- ordered Y4BiTe0.5Se0.5S2 (space group P2/m): ML-r2SCAN reflectance (550 nm) 29.0 %
- K3YB2O6 (space group P2_1/c): ML-r2SCAN elastic constant (C13) 42 GPa
- ZnRu4Zr3 (space group Pmma): ML-r2SCAN unscreened plasma energy of free electrons 4.50 eV
- CaMn7TePd7F48 (space group P-1), at 300 K: ML-r²SCAN+U median free path (heat carriers) 11.8 nm